formula	space group	case	method	E_surf [J/m2]
Ir2RuO7	C2/c	(101) slab	ML-r2SCAN+rVV10	1.70
ZnNi3C	Pm-3m	(221) slab	ML-r²SCAN	1.94